Estimated by a model fitted to DFT

Calculations on the +3 state of Cl_N with a neighbouring V_N in BN (hexagonal) with ML-r2SCAN yield a migration barrier of 5.52 eV.

Calculations on interstitial Cu atoms [+2] in Hf0.5Zr0.5O2 in hafnia's polar orthorhombic form, with Hf and Zr in alternate (001) planes with ML-r2SCAN yield a kinetic barrier to long-range diffusion of 1.98 eV.